Estimated by a model fitted to DFT

With estimated r2SCAN+rVV10, we obtain for a trigonal NiTe2(0001)/cubic NaF(100) stack (remark: this method failed a lab check: work of separation) a work of separation W_sep of 0.2 J/m^2.

Calculations on a cubic Ni3Si(110)/monoclinic TaSe3(001) stack with estimated r2SCAN+rVV10 yield a work of separation W_sep of 2.5 J/m^2.